Calculated results with some random noise added

Q: What does approximate HSE06 give for S substituting for O neighboring Zr substituting for Hf (S(O)–Zr(Hf)) in monoclinic hafnium oxide (P2₁/c, monoclinic)?
A: The binding energy (n-type limit, EF = Ec, positive if bound) is 0.48 eV.